Estimates, from a fitted model

ML-estimated phonon thermal conductivity [W/(m K)]:
Fe0.56Ni0.44As = 4.23
Tl2Bi2Ir3 = 1.83
Sr5Ga2P6 = 1.99
CuScTe2 = 1.41
EuFe2Sb2 = 2.50
SrBi2Zn0.85Sn0.15 = 0.57
Na2CdSi2O6 = 2.43
I4/mmm NdCu1.7Pd0.05P2 = 2.81
Ca5Ga2Sb6 = 1.20
FeAgAs = 1.98
Sr11Ca2CeTl2Se16 = 1.47
Gd0.06Y0.94PtMg = 2.60
Ag2HgSnS4 = 0.389
Ba3AlAg7Te8 = 0.365
Sm0.6825Ce0.2275Fe4Sb11.97 = 1.18
Cu0.003Ag0.007Bi2Te2S = 0.86